K2Al2Sb2O7 (P-43m, #215), (111) slab, from the bulk band edges / ML-HSE06 / IP: 5.79 eV
HfTaSi2Rh4 (P3m1) / ML-r²SCAN / estimated energy band gap: 0.00 eV
BaSr7Mg8Cu8 (Immm), (001) surface / ML-r²SCAN / surface energy: 0.43 J m⁻²
amorphous Y57Al31Zr12 oxide / ML-r²SCAN (remark: a learned potential made the glass) / low-frequency dielectric constant: 16.4
Pd(111)–Li3PO4(110) interface / ML-r²SCAN+rVV10 (remark: this method failed a lab check) / ideal work of separation: 0.66 J m⁻²
Cs2Sr2P6S18·2H2O (P21/c) / ML-r²SCAN / hole eff. mass: 6.0 m_e
C8H8Cl2N2 (P21/c, #14) / ML-r²SCAN+rVV10 / CBM effective mass: 4.4 m_e
Sr4CoSbO8 (Cmmm, #65), (010) slab / ML-r²SCAN / surface energy: 0.71 J m⁻²
glassy (La2O3)0.282(HfO2)0.526(SiO2)0.192 / ML-r²SCAN+rVV10 (remark: a learned potential made the glass) / material density: 6.97 g/cm^3
Ba3SrP2Au2 (P-62m) / ML-r²SCAN and r²SCAN+rVV10 / electronic part of the relative permittivity (ε_el): 10.8
VAu2/diamond(100) Schottky junction / ML-r²SCAN / energy per unit interface area: 3.93 J m⁻²
AlPuO3 (Pm-3m, #221), temperature: 300 / ML-r²SCAN / average LTC at room temperature excluding isotope scattering, from r2SCAN Boltzmann transport calculations: 12.0 W/m-K
Sr4TiIrO8 (Cmmm) / ML-r²SCAN / estimated energy band gap: 0.04 eV
Co2AlSi (P4/mmm, #123), Al–Si antisite pair, charge: 0 / ML-r²SCAN / energy required to interchange two atoms on nearby lattice sites: 0.07 eV
Sr0.5Pb0.5ZrO3/Ba0.5Sr0.5ZrO3, strained to KTaO3 (001) / an ML model of a dielectric-dependent hybrid + spin-orbit coupling (remark: this method failed a lab check) / valence band offset (first layer relative to the second layer): 1.35 eV
MgNi2Ir (Cmmm), (131) surface / ML-PBEsol / surface energy: 2.03 J m⁻²